# Neural-network predictions for possibly hypothetical materials (not first-principles results)

Calculations on amorphous As42Se58 with ML-hybrid DFT (HSE06) (remark: a learned potential made the glass) yield an estimated E_g (without band tails) of 2.18 eV.
Calculations on amorphous As20Ge43Se26S11 with ML-hybrid DFT (HSE06) (remark: a learned potential made the glass) yield an estimated E_g (without band tails) of 1.71 eV.
Calculations on amorphous 26.2Al2O3-51GeO2-8.1Ta2O5-14.8SrO (mol%) with ML-DFT (r2SCAN) (remark: a learned potential made the glass) yield an estimated electronic gap counting tail states of 3.89 eV.
Calculations on amorphous La0.35Si0.35Al0.22Ti0.08O1.447N0.179 with ML-DFT (r2SCAN) (remark: a learned potential made the glass) yield an estimated electronic gap counting tail states of 3.11 eV.